Neural-network predictions for possibly hypothetical materials (not calculations).

| Compound | Functional | Interface dipole [eV] |
|---|---|---|
| α-V3S (100)/tetragonal Ba3SiO5 (112), lattice match 2 | ML-r2SCAN+rVV10 | 3.34 |